Surrogate-model predictions

At the ML-predicted HSE06 level, the nearest-neighbour pair of substitutional F on the C site and N occupying one Si site in 4H-SiC shows a binding energy of the complex formed via F_C(+2) + N_Si(+1) → F_C–N_Si(+3) of 1.44 eV.
At the surrogate HSE06 level, Ba on Zr's site next to N on O's site in monoclinic ZrO2 (P21/c) shows a binding energy (positive if they attract) (Ba_Zr(-2) + N_O(-1) → Ba_Zr–N_O(-3)) of -0.72 eV.
At the estimated HSE06 level, the first-neighbour pair formed by the Hf-on-In substitution and a vacancy left by a missing In atom in In0.5Ga0.5As, with In and Ga in alternate (001) planes (the real alloy is mostly random) shows a pair binding energy for a Fermi level at mid-gap of 0.55 eV.
At the surrogate HSE06 level, a complex of Hf replacing a Mg atom and P at a Mg site in rock-salt MgO shows a binding energy (positive if they attract) (between neutral defects) of 2.38 eV.